Surrogate-model predictions

| compound | method | remark | work of separation per unit area [J/m^2] |
|---|---|---|---|
| gold(111)/thorium oxytelluride (001) | ML-r2SCAN+rVV10 | this method failed a lab check: work of separation | 0.67 |